Ba6AgAs3O13F4 (I-42d)
functional: ML-G0W0 with spin-orbit coupling
predicted energy gap: 3.98 eV

MnTiGeO5 (C2)
functional: ML-hybrid DFT (HSE06)
predicted energy gap: 3.04 eV

LiTcSn4 (I4/mcm)
functional: ML-hybrid DFT (HSE06)
predicted energy gap: 0.00 eV

BaZn3O4 (Pnma)
functional: ML-DD-r2SCANH with spin-orbit coupling
predicted energy gap: 4.21 eV

Ca5Bi2Te2Se2S4 (P2_12_12_1)
functional: ML-hybrid DFT (HSE06)
predicted energy gap: 1.64 eV

LaNd2BiThO4Se (P4mm)
functional: ML-hybrid DFT (HSE06)
remark: 4f levels left out
predicted energy gap: 0.68 eV

barium metatantalate (P-31m)
functional: ML-DD-r2SCANH with spin-orbit coupling
predicted energy gap: 7.23 eV

C10H21NO3 (P2_1)
functional: ML-hybrid DFT (HSE06)
predicted energy gap: 6.82 eV

Ba2LaV2O7(PO4) (P2_1/c)
functional: ML-hybrid DFT (HSE06)
predicted energy gap: 5.00 eV

KY2AgS4 (Cmcm)
functional: ML-HSE06 with spin-orbit coupling
predicted energy gap: 2.21 eV

Sr4Ta2O9 (P-3c1)
functional: ML-G0W0 with spin-orbit coupling
predicted energy gap: 6.47 eV

KAlTe2 (Fdd2)
functional: ML-hybrid DFT (HSE06)
predicted energy gap: 2.99 eV

Ag2ZnSiTe4 (I-4)
functional: an ML model of an optimally tuned hybrid with spin-orbit coupling
predicted energy gap: 1.66 eV

Rb2CaWO2(PO4)2 (P1)
functional: ML-hybrid DFT (HSE06)
predicted energy gap: 4.73 eV

C10H6Cl6CoN2 (P2_1)
functional: ML-hybrid DFT (HSE06)
predicted energy gap: 3.75 eV

Cs2TeO2F4 (C2/m)
functional: ML-hybrid DFT (HSE06)
predicted energy gap: 5.04 eV

KNaSc2O4 (I-4)
functional: ML-hybrid DFT (HSE06)
predicted energy gap: 5.35 eV

CaSnGeP2 (P42mc)
functional: ML-hybrid DFT (HSE06)
predicted energy gap: 0.11 eV

La5Si4Bi5I2F2 (P3m1)
functional: ML-hybrid DFT (HSE06)
predicted energy gap: 0.00 eV

K2FeCoIr4Se16 (P2_1)
functional: ML-hybrid DFT (HSE06)
predicted energy gap: 1.05 eV

YMnSb3 (Pbcm)
functional: ML-hybrid DFT (HSE06)
predicted energy gap: 0.00 eV

CaMo6Se8 (R-3)
functional: ML-hybrid DFT (HSE06)
predicted energy gap: 0.00 eV

K2Sr2MoO6 (C2/m)
functional: ML-hybrid DFT (HSE06)
predicted energy gap: 3.99 eV

CaZnO2 (P4/nmm)
functional: ML-DD-RSH-CAM with spin-orbit coupling
predicted energy gap: 4.76 eV

Ba5Zr2N6 (P-1)
functional: ML-hybrid DFT (HSE06)
predicted energy gap: 2.31 eV

Ba2AlIn2 (Cmc2_1)
functional: ML-hybrid DFT (HSE06)
predicted energy gap: 0.00 eV

Cs9K6Ge5Se15 (Fdd2)
functional: ML-hybrid DFT (HSE06)
predicted energy gap: 1.25 eV

Li2CaPuF8 (I-4)
functional: ML-hybrid DFT (HSE06)
predicted energy gap: 4.02 eV

CsCr2Te4 (P2/m)
functional: ML-hybrid DFT (HSE06)
predicted energy gap: 0.00 eV

LiBe2BO4 (Pc)
functional: ML-hybrid DFT (HSE06)
predicted energy gap: 9.60 eV

Pb2TaCu4O8 (Cmmm)
functional: ML-hybrid DFT (HSE06)
predicted energy gap: 1.99 eV

C9H15NO7S (P1)
functional: ML-hybrid DFT (HSE06)
predicted energy gap: 5.81 eV